(01-12) OsMgS2 surface (P-3m1)
functional: ML-r2SCAN
ionization energy: 3.91 eV

(111) CuY2LuO6 surface (C2/m)
functional: ML-r2SCAN
ionization energy: 6.01 eV

RbAgGeTe3 (Cmc21), (023) surface
functional: ML-r2SCAN
ionization energy: 4.54 eV

Ca2SrGeTe4 (R-3m), (01-18) surface
functional: ML-r2SCAN
ionization energy: 4.65 eV